Surrogate-model predictions

Q: What does surrogate r2SCAN+rVV10 give for cubic RbCl(100) on top of tetragonal AgYTe2(001)?
A: The ideal work of separation is 0.31 J/m2.

Q: What does surrogate r2SCAN+rVV10 give for orthorhombic TiGe2(001) on top of aragonite-type LaBO3(100) (remark: this method failed a lab check: work of separation)?
A: The ideal work of separation is 1.27 J/m2.

Task: estimate the surrogate r2SCAN+rVV10 result for zircon-type TaBO4(110) on top of ε-ZnO2H2(001).
Answer: ideal work of separation 1.2 J/m2

Q: What does surrogate r2SCAN+rVV10 give for bcc K(100) on top of tetragonal Nb3Si(100)?
A: The ideal work of separation is 0.92 J/m2.

Task: estimate the surrogate r2SCAN+rVV10 result for P-62m TaN(10-11) on Pm-3m TmMg(110).
Answer: ideal work of separation 3.25 J/m2

Q: What does surrogate r2SCAN+rVV10 give for hexagonal Ru(10-10) on top of cubic CdSe(110) (remark: this method failed a lab check: work of separation)?
A: The ideal work of separation is 2.03 J/m2.

Task: estimate the surrogate r2SCAN+rVV10 result for hexagonal Mg(0001) on top of orthorhombic SrSn(010).
Answer: ideal work of separation 0.73 J/m2

Task: estimate the surrogate r2SCAN+rVV10 result for Im-3m Nb(111) on Pm-3m FeCo(110).
Answer: ideal work of separation 4.26 J/m2

Q: What does surrogate r2SCAN+rVV10 give for fluorite ThO2(110) on top of orthorhombic RuAs2(001)?
A: The ideal work of separation is 1.4 J/m2.

Task: estimate the surrogate r2SCAN+rVV10 result for Li(110) on TiN(110) (rock salt structure) (remark: this method has passed no lab check, and failed one on pairs that react).
Answer: ideal work of separation 2.37 J/m2

Q: What does surrogate r2SCAN+rVV10 give for cubic HfRu(110) on top of antiperovskite Ti3AlN(110)?
A: The ideal work of separation is 4.2 J/m2.

Q: What does surrogate r2SCAN+rVV10 give for Pt3Sn(111) on TiSi(110) (FeB structure) (remark: this method has passed no lab check, and failed one on pairs that react)?
A: The ideal work of separation is 3.31 J/m2.